Predictions of a model fitted to DFT

Ga2AsP (P-4m2), C on As's site
functional: ML-r2SCAN+rVV10 with HSE06 band edges
remark: further charges may be stable
(+1/0) thermodynamic transition level above the valence band edge: 0.01 eV

a-HfSiO₄ covered by AuBe, with 2 O/nm² at the interface
functional: ML-r2SCAN
remark: a learned potential made the glass
unrelaxed W_sep: 2.13 J/m2

film of TiSb₂ on CdZnTe₂ (001)
functional: ML-r2SCAN
interface energy E_int: 0.75 J/m2

ZnGeO3 (R-3), Zn migration by the vacancy mechanism, charge: 2, path: the easiest
functional: ML-r2SCAN on a learned potential's paths
migration energy ΔEm: 0.71 eV

Zr₁₃TiSb₆C₁₁ (P2/m)
functional: ML-r2SCAN
formation enthalpy: -0.90 eV per atom

film of AuGa₂ on CdZnTe₂ (110)
functional: ML-r2SCAN with HSE06 band edges
remark: this method failed a lab check
Ec − EF at the interface: 0.65 eV

amorphous Si64Sc36 oxide
functional: ML-HSE06
remark: a learned potential made the glass
predicted band gap Eg including band-tail states: 5.61 eV

film of La₄Rh₃ on Si (001), with interfacial Au
functional: ML-r2SCAN
interface energy E_int: -0.46 J/m2

In₀.₂₅Ga₀.₇₅As₀.₁₈₇₅Sb₀.₈₁₂₅/In₀.₆₂₅Al₀.₂₅Ga₀.₁₂₅P grown on GaSb(001)
functional: ML-HSE06+SOC
remark: this method failed a lab check
barrier height for electrons going from In₀.₂₅Ga₀.₇₅As₀.₁₈₇₅Sb₀.₈₁₂₅ to In₀.₆₂₅Al₀.₂₅Ga₀.₁₂₅P: 0.08 eV

Mo with Hg in solid solution (800 K)
functional: ML-r2SCAN
segregation free energy at grain boundaries (ΔF_seg): -1.25 eV

Zn₂ScAsO₆ (C2/c)
functional: ML-r2SCAN
predicted electronic band gap: 2.94 eV

Ga₅O₆N (P6₃mc)
functional: ML-r2SCAN, quasi-harmonic to first order
mean linear thermal expansion coefficient at 300 K from r2SCAN: 4.5 ppm/°C

non-crystalline Ge₃₁Se₁₆Si₁₉Te₃₄
functional: ML-r2SCAN+rVV10
remark: a learned potential made the glass
modulus of elasticity: 27.9 GPa

CsScSi₆Ag₂O₁₉ (Pmm2)
functional: ML-r2SCAN
predicted electronic band gap: 1.32 eV

K₄Na₃U₃Re₆Ag₈O₃₆ (R3̄m)
functional: ML-r2SCAN
bulk elastic modulus: 88 GPa

AgSbS₂ (Fdd2)
functional: ML-r2SCAN+rVV10
CBM effective mass: 0.41 m_e

body-centered tetragonal In, isolated Rh solute atom
functional: ML-r2SCAN
E_sol relative to the pure solute element: -0.12 eV

C₁₁H₉BrCl₂O₂ (P1̄)
functional: ML-r2SCAN+rVV10
predicted electronic band gap: 3.26 eV

PbTiO₃/K₀.₅Ag₀.₅Ta₀.₇₅Sb₀.₂₅O₃ grown on BiScO₃(001)
functional: an ML model of a dielectric-dependent hybrid+SOC
remark: this method failed a lab check
barrier height for electrons going from PbTiO₃ to K₀.₅Ag₀.₅Ta₀.₇₅Sb₀.₂₅O₃: 0.40 eV

non-crystalline As₁₁Ga₂₅S₆₄
functional: ML-HSE06
remark: a learned potential made the glass
predicted bandgap energy with band tails omitted: 2.60 eV

cubic Cu (100)/cubic YH₂ (111) junction
functional: ML-r2SCAN+rVV10
remark: this method failed a lab check
work of separation: 2.09 J/m2

non-crystalline AlZrLaOxNy (Al:Zr:La = 49:29:22, O:N = 59:41)
functional: ML-r2SCAN with HSE06's shift
remark: a learned potential made the glass; this method failed a lab check
predicted Tauc gap: 3.65 eV

ScW₂C₃ (P6̄m2)
functional: ML-r2SCAN
formation enthalpy: -0.33 eV per atom

Sc₃MnZn₅ (P6̄2m), neutral point defect v_Mn, Mn-rich limit
functional: ML-r2SCAN
ΔEf: 0.92 eV